# Predictions of a model fitted to DFT for materials that may not exist (not calculations)

compound & space group & system & method & VBM depth below vacuum [eV] \\
\hline
Cs2ReO3Cl3 & Pnma & (101) surface, from the bulk band edges & ML-DFT-HSE06 & 7.34 \\